| Formula | Space group | Case | Method | Remark | Result |
|---|---|---|---|---|---|
| CaMg5Sb4 | P-3m1 | - | ML-r²SCAN and r²SCAN+rVV10 | - | static dielectric constant 20.1 |
| β-(AlₓGa₁₋ₓ)₂O₃ (x = 0.625)/β-(AlₓGa₁₋ₓ)₂O₃ (x = 0.375) heterojunction (substrate: β-Ga₂O₃(001)) | - | - | an ML model of a dielectric-dependent hybrid + spin-orbit coupling | this method failed a lab check | electron barrier from the first layer into the second -0.47 eV |
| In₄S₃ | Pnnm | - | ML-r²SCAN+rVV10 | - | hole mass 0.40 m_e |
| Na₆AlSi₂As₃ | P1̄ | - | ML-HSE06 with spin-orbit coupling where it matters, averaged at 300 K, over all directions | - | mean hole mass in HSE06 0.88 mₑ |
| amorphous Si79Ag12Ta9 oxide | - | - | ML-DFT-HSE06 | a learned potential made the glass | estimated gap with tail states 5.15 eV |
| Ir | Fm3̄m | isolated Al impurity | ML-DFT-r2SCAN | - | heat of solution from its element -1.69 eV |
| Ti₄RuAu₃ | I4/mmm | - | ML-DFT-r2SCAN | - | bulk modulus 165 GPa |
| crystalline Zr3HfN4 on amorphous ZrO2 with 2 O/nm² between them | - | - | ML-DFT-r2SCAN | a learned potential made the glass; this method failed a lab check | effective work function 3.57 eV |
| Sc₆PtSb₂ | P6̄2m | Pt–Sb exchange defect, charge: 0 | ML-DFT-r2SCAN | - | energy to exchange two nearby atoms 1.28 eV |
| W₂MoGa | P4/nmm | - | ML-DFT-r2SCAN | - | plasma frequency 3.93 eV |
| zirconium(0001)–ML antimonene interface | - | - | ML-r²SCAN+rVV10 | - | unrelaxed work of separation 2.39 J/m² |
| Y2Sc6Te9S3 | P4/n | Te vacancy, in the growth that favours it most | ML-r²SCAN+rVV10 with HSE06 band edges | further charges may be stable | formation energy with Fermi level in mid gap 1.08 eV |
| C14H17BrN2 | P21 | (101) surface, from the bulk band edges | ML-DFT-HSE06 | - | ionization potential 6.28 eV |
| crystalline TaTi on amorphous Al2O3 | - | - | ML-DFT-r2SCAN | a learned potential made the glass | unrelaxed work of separation 3.86 J/m² |
| AlTaO₄ | P2/c | - | ML-DFT-r2SCAN | - | static dielectric constant 18.6 |
| perovskite ZnGeO₃ | Pnma | arsenic substituting for germanium (AsGe) | an ML model of the study of a defect (r²SCAN, against HSE06's band edges, with one trapped carrier's self-interaction removed) | further charges may be stable | defect's formation energy in mid-gap, under the growth that favours it 0.00 eV |
| LaPt₄B | P6/mmm | - | ML-DFT-r2SCAN | - | bulk modulus 189 GPa |
| P-3m1 Co2AlSi2(0001) on P6/mmm YB2(10-11) | - | - | ML-r²SCAN+rVV10 | this method failed a lab check | work of separation 2.86 J/m² |
| Y₅TaC₄(1 0 0) | C2/m | - | ML-DFT-r2SCAN | - | work function 3.10 eV |
| a-Se₄₆Nb₃₅S₁₉ | - | - | ML-DFT-r2SCAN | a learned potential made the glass | static dielectric constant 16.3 |
| YZn₁₁(1 0 5) | I4₁/amd | - | ML-DFT-r2SCAN | - | surface energy 1.20 J/m² |
| K₂In₂Te₃(1 0 1̄) | C2/m | - | ML-DFT-r2SCAN | - | surface energy 0.23 J/m² |
| In₇RhGeO₈ | F4̄3m | - | ML-r²SCAN+U | - | mean linear thermal expansion at 300 K 7.0 ppm/K |
| a-La₂O₃–Ta₂O₅–ZrO₂ (39 mol% La₂O₃, 30.5 mol% Ta₂O₅, 30.5 mol% ZrO₂) | - | - | ML-r²SCAN+rVV10 | a learned potential made the glass | density 6.88 g/cm³ |